Surrogate-model predictions

{"compound": "P-3m1 Co2AlSi2(11-20) on I-43d Y2C3(110)", "method": "surrogate r2SCAN+rVV10", "interface separation energy [J m-2]": 2.44}
{"compound": "Fd-3m YRh2(110) on P-3m1 MgI2(0001)", "method": "surrogate r2SCAN+rVV10", "remark": "this method failed a lab check: work of separation", "interface separation energy [J m-2]": 0.69}
{"compound": "film of L12 TmIn3(100) on face-centered cubic Pb(100)", "method": "surrogate r2SCAN+rVV10", "interface separation energy [J m-2]": 1.28}
{"compound": "film of Ir(001) on PtSi(111)", "method": "surrogate r2SCAN+rVV10", "remark": "this method has passed no lab check, and failed one on pairs that react", "work of interfacial separation per unit area [J m-2]": 4.23}